Machine-learning estimates, not calculations

monoclinic HfO2 [P21/c], Ta replacing a Hf atom paired with a Na interstitial by surrogate HSE06 (remark: shallow levels aren't counted) -> 0/-1 thermodynamic level (from VBM) 5.62 eV
α-Al2O3 [R-3c], C on the Al sublattice and Sb at a site normally held by Al on neighbouring sites by ML-HSE06 -> binding energy of the complex formed via C_Al(-3) + Sb_Al(0) → C_Al–Sb_Al(-3) 2.59 eV
3C-SiC, Na_Si-V_Si pair in the +1 charge state by ML-HSE06 -> hopping barrier for long-range diffusion 5.27 eV
ZrO2 [P42/nmc], interstitial ruthenium diffusion, tetragonal, charge +1 by ML-predicted HSE06 -> migration barrier 2.17 eV
wurtzite BeO [P63mc], single B atom replacing Be paired with B occupying one Be site at nearest-neighbour distance by ML-predicted HSE06 (remark: shallow levels aren't counted) -> transition level above valence band (-4/-5) 9.47 eV
2H-WS2 [P63/mmc], Cd_W-Si_W complex by ML-estimated HSE06 -> energy lowering upon pairing, Cd_W(0) + Si_W(0) → Cd_W–Si_W(0) 0.77 eV
c-Si, nearest-neighbor pair of a Mn atom at an interstitial site and a Fe_i interstitial by ML-predicted HSE06 -> defect-pair binding energy for Fe_i(+1) + Mn_i(+1) → Fe_i–Mn_i(+2) 0.24 eV
wurtzite GaN, extra, interstitial N atom beside substitutional Br on the N sublattice by ML-predicted HSE06 -> binding energy with the Fermi level at the conduction band's bottom 0.78 eV
beta-Ga2O3 [C2/m], substitutional Mg on the Ga site and the Fe_i defect on neighbouring sites by ML-HSE06 -> pair binding energy (Mg_Ga(-1) + Fe_i(+2) → Mg_Ga–Fe_i(+1)) 1.17 eV
zinc-blende InP, substitutional Ti on the In site and the P monovacancy on neighbouring sites by estimated HSE06 -> equilibrium binding energy at the conduction band's bottom 0.46 eV
Al, As on the Al site paired with a Al vacancy, fcc by estimated r2SCAN -> migration barrier 0.86 eV
rutile TiO2, C on O's site next to Cl on O's site by estimated HSE06 -> energy gain upon C_O(+6) + Cl_O(+1) → C_O–Cl_O(+7) 0.05 eV